Values estimated by a neural network for known or invented materials (not first-principles results):

With ML-r2SCAN+rVV10, we obtain for α-Co$_2$Si(001) deposited on tetragonal SnO$_2$(100), coincidence cell 4 (remark: this method failed a lab check) a W$_{sep}$ of 2.14 J/m^2.
Calculations on Fm-3m Na2O(110) on I222 Ag2BaSnSe4(100), fit 2 with ML-r2SCAN+rVV10 (remark: this method failed a lab check) yield a W$_{sep}$ of 0.68 J/m^2.